# Surrogate-model predictions for materials that may not exist

[ML-r2SCAN+rVV10] Ca2ZnSb [Amm2, no. 38]: lowest plasma frequency ω_p = 1.11 eV
[ML-DFT (r2SCAN)] LiCoSi [Pnma, no. 62]: lowest plasma frequency ω_p = 2.63 eV